Machine-learning estimates, not calculations

2H-WS2 (space group P63/mmc), Mo on W's site next to interstitial F
functional: ML-estimated HSE06 hybrid DFT
association energy (Mo(W)^× + F(i)′ -> (Mo(W)-F(i))′, > 0 is attractive): -0.07 eV